Estimates, from a fitted model

compound | ML-estimated longitudinal sound velocity [km·s⁻¹]
LaZnW2O8 is 4.65
Zn2CO4 is 5.7
SrPtO3 is 5.1
CuSi2 is 6.5
CuGeTe2 is 3.53
Pd0.08Mg1.92Si0.39Sn0.6Bi0.01 is 5.4
hexagonal Ba2MgAs2 (P63/mmc, No. 194) is 3.70
Mg3SbP is 5.1
Cs4MnI3Br3 is 2.23
Ba0.42Ni4Sb9.8Sn2.2 is 4.19
InGaH8N is 3.26
SrCaNiAs2 is 4.36
Ag2O0.9Se0.1 is 3.40
Na2.46Ca0.54CdSb2 is 3.44
ordered CdP2Si0.5Sn0.5 is 5.1
Rb2MnBF7 is 4.15